Task: estimate the ML-rev-vdW-DF2 result for Cu2Pb6S7 (R-3, no. 148).
Answer: estimated E_g 0.59 eV